Machine-learning estimates for possibly hypothetical materials.

tetragonal MgGa2S4 (#82) by ML-G0W0 with spin-orbit coupling → predicted band-gap energy 4.56 eV
rhombohedral Ti7Ru6Rh3Sb4 (#166) by ML-r2SCAN → rigidity modulus 86 GPa
tetragonal AgZn2GaSe4 (#121) by ML-r2SCAN → bulk elastic modulus 62 GPa
Ni90W10 metallic glass by ML-r2SCAN (remark: a learned potential made the glass) → E_form 0.12 eV/atom
trigonal LaZn3As3 (#164) by ML-PBEsol → predicted band-gap energy 0.17 eV
hexagonal K2Pt3Te3 (#193) by ML-r2SCAN → rigidity modulus 12.7 GPa
monoclinic ordered Ti0.5Zr0.5O2 (#13), Ti–Zr antisite pair, charge: 0 by ML-r2SCAN → ΔE for site exchange of a nearby atom pair 0.98 eV
a-In55Ge23As7Sb15 (at.%) by ML-r2SCAN with HSE06's shift (remark: a learned potential made the glass; this method failed a lab check) → predicted E_g (Tauc) 0.29 eV